According to ML-DFT (r2SCAN), Mo3Al on amorphous HfO2 with 2 O/nm² between them (remark: a learned potential made the glass) has a W_sep (unrelaxed) of 2.84 J m⁻².
According to ML-DD-RSH-CAM, N on O's site in Cs3IO5 in Cmcm (remark: further charges may be stable) has a (0/−) charge transition level above the VBM of 4.87 eV.
At the ML-r2SCAN+rVV10 level, trigonal strontium cadmium zinc phosphide SrCdZnP2 in No. 156 shows an elastic shear modulus of 39.9 GPa.
According to ML-DFT (r2SCAN), trigonal H2Si2C2O in No. 164 (for T = 300 K) has an isotopically pure lattice thermal conductivity of 61 W m⁻¹ K⁻¹.
At the ML-r2SCAN+rVV10 level, PtS(101) on a TiN(100) substrate (remark: this method failed a lab check) shows an interfacial work of separation of 1.52 J m⁻².
According to ML-G0W0 with spin-orbit coupling, ZnIn2SiAs4 in I-42m has a predicted band gap of 1.07 eV.
At the ML-r2SCAN+rVV10 level, a-B31H34Si35 (density 2.141 g/cm³) (remark: a learned potential made the glass) shows a formation energy per atom of 0.17 eV per atom.
According to ML-DFT (r2SCAN), tetragonal BaInI2F in No. 129 (remark: without LO-TO splitting) has a highest-frequency Γ mode without LO–TO splitting of 250 cm^-1.
According to ML-r2SCAN with HSE06 band edges, a C interstitial defect (C_i) in rhombohedral Ba2LaSbO6 in No. 148 (growth conditions giving the lowest defect formation energy) (remark: further charges may be stable) has a formation energy (EF = Eg/2) of 4.57 eV.
According to ML-DFT (r2SCAN), rhombohedral Pd23GaAs12Te12 in No. 146 has an elastic shear modulus of 25.7 GPa.
At the ML-DFT (r2SCAN) level, the (130) surface of Mo3FeB3 in Cmcm shows an energy of oxygen adsorption with the regularized-restored SCAN (r²SCAN) functional of -1.62 eV.
At the ML-r2SCAN+U level, orthorhombic cadmium gallium oxide Cd5Ga6O14 in No. 36 shows an elastic shear modulus of 33.2 GPa.